Surrogate-model predictions

{"formula": "C", "sg": "Fd-3m", "case": "Zn migration by the interstitial mechanism, diamond-cubic, charge 0", "xc": "ML-predicted r2SCAN", "hopping barrier for long-range diffusion [eV]": 2.31}
{"formula": "AlAs", "case": "Nb_int carrying total charge 0, zinc-blende", "xc": "surrogate HSE06", "long-range migration barrier [eV]": 1.91}
{"formula": "GaSb", "sg": "F-43m", "case": "substitutional Ca on the Ga sublattice diffusing with a Ga vacancy in charge state +2, zinc-blende", "xc": "ML-r2SCAN", "migration barrier [eV]": 1.8}
{"formula": "bixbyite In2O3", "case": "mobile interstitial Nb with charge +3", "xc": "ML-HSE06", "diffusion barrier [eV]": 1.72}